Values estimated by a neural network for materials that may not exist (not first-principles results).

At the ML-r2SCAN level, MgAl₂N₂ (101̄4) (R3̄m) shows a surface energy γ of 1.3 J/m^2.
According to ML-r2SCAN, largely disordered AlMg on amorphous HfSiO4 (remark: a learned potential made the glass; this method failed a lab check) has a Φm,eff of 3.7 eV.
At the ML-r2SCAN level, CaMnSb₃ (Pbcm) shows a predicted energy gap of 0.0 eV.
According to an ML model of a learned potential, melt-quenched amorphous Ge₇Si₉Te₇₆I₈ has a density (d) of 5.2 g/cc.
At the ML-r²SCAN+U+rVV10 level, NaGdMgWO6 (P21) (at 300 K) shows an isotope-pure lattice thermal conductivity (LTC) of 4 W m-1 K-1.
At the ML-r2SCAN level, LuH₃ (101̄0) (P6₃cm) (from the bulk band edges) shows an ionization potential of 3.1 eV.
According to ML-r2SCAN, the YAu/4H-SiC(0001̄) interface has an areal energy density of the interface of 1.5 J/m^2.
At the ML-r²SCAN+rVV10 level, HfTi₂MoC₄ (100) (Fmm2) shows a surface energy γ of 2.1 J/m^2.